These notes report only estimates from a machine-learned model of what the named methods would give, not calculations or measurements. Some random noise has been added.

The sequential binding energy (energy with which the preformed neutral cluster holds one further neutral interstitial) that ML-HSE06 assigns to a single Li interstitial added to a vacant site bordered by one Te in substitutional positions in silicon is 1.8 eV.
In this work, the binding energy for Ba occupying one In site and the V_In defect on neighbouring sites in zinc-blende InP (remark: all defects neutral) at the ML-HSE06 level is 1.8 eV.
The complex binding energy (sum of the two neutral formation energies minus that of the neutral pair) obtained with ML-HSE06 for In0.5Ga0.5As, with In and Ga in alternate (001) planes (the real alloy is mostly random) with Te on the As sublattice sitting right next to a single Pd atom replacing Ga is about 0.7 eV.
ML-r2SCAN | C substituting for Si in the interfacial region of Ta5Si3/SiGe(001) (remark: an idealized interface) | segregation energy per dopant atom | -1.3 eV
Result for the S interstitial paired with substitutional Br on the O site at nearest-neighbour distance in HfZrO4, ML-HSE06 level, association energy (energy released on pairing, with all species neutral): 2.8 eV.
Evaluating the interface segregation energy (lowest-energy interface site minus semiconductor bulk site) for a single Pt interstitial in the interfacial region of Ti2Cu3/Si(001) (remark: an idealized interface) with ML-r2SCAN gives -3.2 eV.
The ML-r2SCAN value of the interfacial segregation energy for Ta5B6 on Si(110) with S on a host lattice site at the interface (remark: an idealized interface) is -2.4 eV.
Within ML-r2SCAN, the relaxed interfacial work of separation for a film of Ni(001) on N-ended ε-TaN-type TaN(11-21) with an amount of Zr equivalent to 0.12 ML at the interface (remark: not checked against measurements) comes to about 3.6 J/m².
Our ML-r2SCAN estimate of the work of separation for Ba(110) on Ni2Si(210) (Co2Si structure) with 3.2e14 C atoms per square centimetre between them (remark: not checked against measurements) is 1.96 J/m2.
At the ML-r2SCAN+rVV10 level, the work of separation after relaxation for NiAl(110) deposited over H impurities at 8.6e14 cm⁻² on rock salt-type NbN(001) (remark: this method has passed no lab check, and failed one on pairs that react) is 0.88 J/m2.
